# Predictions of a model fitted to DFT for possibly hypothetical materials

Ag3Ca2Si2 (Cmmm, orthorhombic)
functional: ML-r2SCAN meta-GGA
enthalpy of formation: -0.34 eV per atom

Mg3SbP (R3m, rhombohedral)
functional: ML-r2SCAN+rVV10
isotopically pure average lattice thermal conductivity at room temperature (r2SCAN, BTE): 2.07 W/(m·K)

Ga5As3S3 (I2_12_12_1, orthorhombic), (0 1 0) surface
functional: ML-r2SCAN+rVV10
IP: 5.86 eV

single-layer ZrNCl contacted by Cu3Au(111)
functional: ML-r2SCAN+rVV10
unrelaxed work of adhesion: 0.35 J/m²

tetragonal Sn(110) contact on orthorhombic SrZrO3(010), fit 4
functional: ML-r2SCAN+rVV10 with HSE06 band edges
remark: this method failed a lab check
φ_Bn: 1.71 eV

LaIr5 contact to Si(110), with Sb segregation
functional: ML-r2SCAN with HSE06 band edges
remark: this method failed a lab check
φ_Bn: 0.49 eV

bilayer OsOI2
functional: ML-r2SCAN+rVV10
remark: this method failed a lab check
separation work: 0.296 J/m²

monoclinic HfTe3(001) contact on tetragonal Ag2BaGeS4(001)
functional: ML-r2SCAN+rVV10 with HSE06 band edges
remark: this method failed a lab check
φ_Bn: 1.31 eV

Mo2FeV2La2O13 (P31c, trigonal)
functional: ML-r2SCAN+U
enthalpy of formation: -2.62 eV per atom

ScSn2 contact to CdSe(000-1)
functional: ML-r2SCAN with HSE06 band edges
remark: this method failed a lab check
φ_Bn: -0.18 eV

amorphous (Al2O3)0.205(SiO2)0.373(SrO)0.289(TiO2)0.133
functional: ML-HSE06 hybrid DFT
remark: a learned potential made the glass
estimated E_g including tail states: 4.86 eV

InAs/Zn0.1875Cd0.5Mg0.3125S0.4375Se0.5625 heterostructure, pseudomorphic on Zn0.375Cd0.625Se(001)
functional: ML-HSE06 with spin–orbit coupling
remark: this method failed a lab check
E_c(second layer) - E_c(first layer): 0.62 eV

single-layer Sb2Te3 contacted by PdBi2
functional: ML-r2SCAN+rVV10 with HSE06 band edges
remark: this method failed a lab check
φ_Bn: -0.26 eV

Ir7Ni2 (C2/c, monoclinic), (3 1 -1) surface
functional: ML-r2SCAN+rVV10
work function Φ: 5.43 eV

amorphous (Al2O3)0.563(ZrO2)0.319(P2O5)0.118
functional: ML-r2SCAN+rVV10
remark: a learned potential made the glass
elastic modulus (E): 128 GPa

Rh(111) on top of RhSi(110) (FeSi structure)
functional: ML-r2SCAN+rVV10
remark: this method failed a lab check
work of interfacial separation per unit area: 4.14 J/m²

Au5Sb2 (R3m, rhombohedral)
functional: ML-DFT (PBEsol)
electrical resistivity at 300 K: 37.8 micro-ohm cm

CaSr2P2 (Ibam, orthorhombic), O_P center
functional: ML-r2SCAN+rVV10 with HSE06 band edges
remark: further charges may be stable
(0/-1) CTL above the VBM: 1.62 eV

LaCuPoTe2S (P212121)
functional: ML-r2SCAN+rVV10
estimated E_g: 0.49 eV

UTl2Na3S6 (C2/m, monoclinic)
functional: ML-r2SCAN meta-GGA
enthalpy of formation: -1.15 eV per atom

β-(Al0.375Ga0.625)2O3/β-(Al0.75In0.25)2O3 heterostructure, pseudomorphic on β-AlIn0.5Ga0.5O3(010)
functional: an ML model of a dielectric-dependent hybrid with spin–orbit coupling
remark: this method failed a lab check
E_c(second layer) - E_c(first layer): 0.09 eV

CsAu2Sb2 (C2/m), (40-1) surface
functional: ML-r2SCAN+rVV10
surface energy σ: 0.43 J/m²

zinc thioindate (R3m, rhombohedral), (11-20) surface
functional: ML-r2SCAN+rVV10
IP: 5.94 eV

bilayer Sr(OH)2
functional: ML-r2SCAN+rVV10
remark: this method failed a lab check
separation work: 0.477 J/m²